# Surrogate-model predictions for real and hypothetical materials (not first-principles results)

Calculations on Cu₃BW₈N₁₂ [Cc] with ML-DD-r²SCANH with spin-orbit coupling yield a DD-r2SCANH minimum direct gap minus fundamental gap of 0.179 eV.